Predictions of a model fitted to DFT for known or invented materials (not first-principles results):

[ML-r2SCAN+rVV10] triclinic Tl3In2Cu2I3Br4 (P-1, #2): valence band DOS mass = 2.9 m_0
[ML-r²SCAN] rhombohedral Sr7HgIr2O12 (R32, #155): valence band DOS mass = 4 m_0
[ML-r2SCAN+U] triclinic Sr18Zn12O35 (P1, #1): valence band DOS mass = 8 m_0
[ML-r²SCAN] tetragonal LiBe4V3N8 (P-4, #81): valence band DOS mass = 3.0 m_0
[ML-r²SCAN] tetragonal barium selenate (I41/amd, #141): valence band DOS mass = 8 m_0
[ML-r²SCAN] cubic Rb2AgBiF6 (Fm-3m, #225): valence band DOS mass = 2.5 m_0
[ML-r2SCAN+rVV10] orthorhombic SrAlSiN3 (Pmn21, #31): valence band DOS mass = 2.1 m_0
[ML-r2SCAN+rVV10] monoclinic Ag2ZnP2S6 (C2/c, #15): valence band DOS mass = 2.6 m_0
[ML-r2SCAN+U] triclinic AuMnO2Cl (P-1, #2): valence band DOS mass = 5 m_0
[ML-r2SCAN+rVV10] Sn6H3Li2N3O7 (P21): valence band DOS mass = 6 m_0
[ML-r²SCAN] Ba5Y3Ga2F25 (P-1): valence band DOS mass = 17 m_0
[ML-r2SCAN+rVV10] monoclinic Cs2GdZnBiS5 (C2/m, #12): valence band DOS mass = 2.4 m_0
[ML-r²SCAN] Hg2SnGeP4 (I-4): valence band DOS mass = 0.6 m_0
[ML-r2SCAN+U] monoclinic Cr3Cd2Ga2CuO12 (P21/c, #14): valence band DOS mass = 5 m_0
[ML-r²SCAN] trigonal Ca2MgS3 (P-3m1, #164): valence band DOS mass = 1.3 m_0
[ML-r2SCAN+rVV10] PtAs2S6 (C2/c): valence band DOS mass = 2.3 m_0
[ML-r2SCAN+U+rVV10] orthorhombic vanadium pentoxide (Pmmn, #59): valence band DOS mass = 6 m_0
[ML-r²SCAN] NaAuF4 (I4/mcm): valence band DOS mass = 6 m_0
[ML-r2SCAN+rVV10] monoclinic C4H4O4Cl2 (P21/c, #14): valence band DOS mass = 8 m_0
[ML-r2SCAN+U+rVV10] monoclinic Cs5K3Rb2Mn5Br12Cl8 (P21/m, #11): valence band DOS mass = 7 m_0
[ML-r2SCAN+U+rVV10] rhombohedral MnHfF6 (R-3, #148): valence band DOS mass = 20 m_0
[ML-r2SCAN+U] Cs2TlInO4 (I-4): valence band DOS mass = 7 m_0
[ML-r2SCAN+rVV10] monoclinic CsNaMg3S4 (Cm, #8): valence band DOS mass = 3.6 m_0
[ML-r2SCAN+rVV10] monoclinic Sb4H12Cl3NaN2 (C2/c, #15): valence band DOS mass = 2.5 m_0